Predictions of a model fitted to DFT for known or invented materials:

We ran ML-r2SCAN+rVV10 with HSE06 band edges on Ag(001) on LiCl(110) (rock salt structure) and found that its electron barrier is 3.73 eV.
We ran ML-r2SCAN on amorphous Co76P10Y14 (remark: a learned potential made the glass) and found that its density is 7.42 g/cm³.
When the (103) surface plane of Ta₄CrFeC₄H₂ (P4mm) is calculated with ML-PBEsol, the surface energy is 2.02 J/m2.
When LiYTe₂ (R-3m) is calculated with ML-r2SCAN, the static dielectric constant is 20.1.
When the (010) surface plane of ThZnAsN (Pmmn) is calculated with ML-RPBE, the adsorption energy of O by RPBE is 0.23 eV.
When Pnma MoO3(100) on I4/mmm Ba2SnO4(001) is calculated with ML-r2SCAN+rVV10 with HSE06 band edges, the valence offset (film less substrate) is -1.97 eV.
We ran ML-r2SCAN+U on CaFeWO₆ (P312) and found that its hole mass is 4.4 m_e.
When La₄Cu₂N (I4/mmm) is calculated with ML-r2SCAN, the predicted band gap is 0.00 eV.
When Fd-3m ScNi2(111) on Fm-3m MgO(100) is calculated with ML-r2SCAN+rVV10 with HSE06 band edges (remark: this method failed a lab check), the electron barrier is 2.17 eV.
When P-42₁m AgYTe₂ (001) covered by I4/mmm SnF₄ (001) is calculated with ML-r2SCAN+rVV10 with HSE06 band edges, the valence offset (film less substrate) is -5.40 eV.
When TiCoOsAl (F-43m) is calculated with ML-r2SCAN, the hole mass is 0.289 m_e.
We ran ML-r2SCAN on the (001) surface plane of La₂Be₂ZrO₇ (P-42₁m) and found that its surface energy is 1.20 J/m2.
When amorphous As43Y34Ti12Mg11 oxide is calculated with ML-r2SCAN (remark: a learned potential made the glass), the formation energy is -2.83 eV/atom.
When BaRu on an a-HfO₂ substrate is calculated with ML-r2SCAN (remark: a learned potential made the glass; this method failed a lab check), the effective work function is 3.30 eV.
We ran ML-r2SCAN on the neutral S vacancy (VS) in SrTm₅MgS₈ (Immm) (under sulfur-rich conditions) and found that its formation energy is 4.88 eV.
We ran ML-PBEsol on Sc₁₀In₂Ga₃ (Amm2) and found that its phonon-limited resistivity at 300 K is 150 μΩ cm.